Values estimated by a neural network for known or invented materials.

Compound; Symmetry; Case; Method; Remark; Result
infinite-layer FeBaO₂; -; -; ML-r²SCAN+U; -; vibrational free energy at 100 K 42.6 meV atom⁻¹
In3AsSe3; Cm; Cl on Se's site, in the growth that favours it most; ML-r²SCAN+rVV10 with HSE06 band edges; further charges may be stable; defect formation energy of the -1 charge state for EF at the valence band edge 1.94 eV
C13H15FP2O2; C2/c; -; ML-r2SCAN; -; r2SCAN Eg w/o SOC 4.19 eV
iridium(111) in contact with TiAl-terminated Ti₃AlN(001); -; -; ML-r²SCAN+rVV10; this method failed a lab check; min(W_sep, 2γ_metal) 5.0 J/m2